Neural-network predictions for materials that may not exist.

Compound	Space group	System	Method	Remark	Result
CsYMgTe3	Cmcm	-	ML-r2SCAN+rVV10	-	energy of formation -1.47 eV/atom
BaZrO3/PbSnO3 on PbZrO3(001)	-	-	an ML model of a dielectric-dependent hybrid+SOC	this method failed a lab check	hole barrier from the first layer into the second -0.78 eV
SrS3	Aea2	F_S	ML-DD-RSH-CAM	further charges may be stable	transition level above valence band (+1/0) 0.25 eV
InAlBiAs	R32	-	ML-r²SCAN	-	predicted band gap 0.00 eV
C6H4Cl4GaNSTe	P-1	-	ML-r2SCAN+rVV10	-	mean electron mass 4.3 m_e
CsEuBr3	Cmcm	-	ML-r2SCAN+rVV10	-	hole mass 35 m_e
Ti0.5Ta0.38Si0.12O2.19 glass	-	-	ML-r2SCAN with HSE06's shift	a learned potential made the glass; this method failed a lab check	predicted Tauc gap 4.27 eV
BaMgSn2Se6	P-31m	O_Se, growth conditions most conducive to defect formation	ML-r2SCAN+rVV10 with HSE06 band edges	further charges may be stable	formation energy with Fermi level in mid gap 1.10 eV
Zr5H5I2Br3	P6_3/mmc	-	ML-r2SCAN+rVV10	-	energy of formation -1.00 eV/atom
LiGaSe2	P-4m2	at T = 300 K	ML-r2SCAN+rVV10	-	isotopically pure lattice thermal conductivity 17.7 W/(m K)
W0.55In0.45O2.33 glass	-	-	ML-r2SCAN+rVV10	a learned potential made the glass	density 6.35 g/cm³
TaGe2 on an AlP (001) substrate	-	-	ML-r²SCAN	-	interface energy 1.37 J/m²
Sc4SbAs2Se	P-6m2	-	ML-r2SCAN+rVV10	-	plasma frequency 3.14 eV
silicon bismuth lanthanum oxynitride glass (Bi/(Si+Bi+La) = 0.22, La/(Si+Bi+La) = 0.21, N/(N+O) = 0.22)	-	-	ML-r²SCAN	a learned potential made the glass	static dielectric constant 13.7
RbInReNiMoO10	Cmc2_1	-	ML-r2SCAN+U+rVV10	-	predicted band gap 1.02 eV
La3Ga2	C2/c	La–Ga antisite pair, charge: 0	ML-r²SCAN	-	energy to exchange two nearby atoms 2.17 eV